| Compound | Space group | Method | Electron polaron mass [m_e] |
|---|---|---|---|
| SrMg2Sn2S2O13 | I-4 | ML-r2SCAN | 0.9 |
| SrCuScTeS2 | Cmcm | ML-r2SCAN | 1.3 |
| SrGa2Te4 | C2/m | ML-r2SCAN | 0.26 |
| Ba(OH)Cl | Pnma | ML-r2SCAN+rVV10 and r2SCAN | 1.0 |
| Ag2SnTeS2 | Imm2 | ML-r2SCAN+rVV10 and r2SCAN | 0.09 |
| BaMgZnS3 | P-4 | ML-r2SCAN | 0.6 |
| Ca2Bi2PdCl4F8 | P-1 | ML-r2SCAN | 9 |
| C5H8O5N2 | P-1 | ML-r2SCAN+rVV10 and r2SCAN | 9 |
| Cs9Ca2Sb6I3Cl28 | Cm | ML-r2SCAN+rVV10 and r2SCAN | 2.0 |
| Ag2InGaTe2Se2 | C2 | ML-r2SCAN+rVV10 and r2SCAN | 0.08 |
| CaS2O5 | Pbcn | ML-r2SCAN | 9 |
| CsKBa2AsP | P-6m2 | ML-r2SCAN+rVV10 and r2SCAN | 0.30 |
| C10H7N3O5Zn | Cc | ML-r2SCAN | 11 |
| CsAlCl4 | Pna21 | ML-r2SCAN+rVV10 and r2SCAN | 1.0 |
| MgCa3(CO3)4 | R-3 | ML-r2SCAN | 6 |
| Gd(OH)2Cl | P21/m | ML-r2SCAN+rVV10 and r2SCAN | 8 |
| MgSc2S4 thiospinel | - | ML-r2SCAN+rVV10 and r2SCAN | 0.7 |
| KLaGeO4 | P4/nmm | ML-r2SCAN | 0.9 |
| Al3O3N | R-3m | ML-r2SCAN | 0.5 |
| Cs3MgInSn3 | P212121 | ML-r2SCAN+rVV10 and r2SCAN | 0.9 |
| TlHoSe2 | R-3m | ML-r2SCAN+rVV10 and r2SCAN | 1.3 |
| Si3As4 | P-43m | ML-r2SCAN | 0.29 |
| ScBr3 | C2/m | ML-r2SCAN+rVV10 and r2SCAN | 4 |
| CsBH4 | P42/nmc | ML-r2SCAN | 2.0 |